Estimates, from a fitted model

For each compound: ML-estimated band gap [eV]; ML-estimated total thermal conductivity [W/(m K)]; ML-estimated Debye temperature θ_D [kelvins]; ML-estimated energy of formation [eV atom⁻¹]; ML-estimated volume per atom V₀ [Å³]
TlYP2O6 is 4.5 1.97 300 -2.7 15.43
FeZn3.5Hg0.5Se5 is 1.7 1.83 240 -0.68 23.0
SnTe2C10Cl2O10 is 3.0 2.06 190 -0.62 18.62
FeZrTbO5 is 2.1 3.69 490 -3.1 12.57
Y1.4Tm0.6Ru2O7 is 0.59 3.18 480 -2.5 11.79
CoEu2MnO6 is 1.2 2.97 400 -2.6 11.21
Te4SnAg2Cd is 0.70 1.03 160 -0.23 32.6
BiCuTa2S6 (R-3) is 0.72 1.26 220 -0.8 20.7
CuAl0.3Ga0.7Te2 is 1.5 3.85 230 -0.39 27.0
RhFeS3 is 0.37 6.2 340 -0.56 16.29
V2ZnBa2S8 is 1.6 0.93 240 -1.4 24.6
AsRbSe4Sr is 2.0 0.82 160 -1.0 31.1
Ga0.61V0.39O2H is 2.6 4.08 550 -1.9 9.10
Nb0.05Ru0.95O2 is 0.61 21.8 570 -1.2 10.44
Cs2WBr3.04Cl2.96 is 1.5 0.76 120 -1.5 32.1
Ga3K3CsF13 is 8.1 1.72 300 -3.1 15.36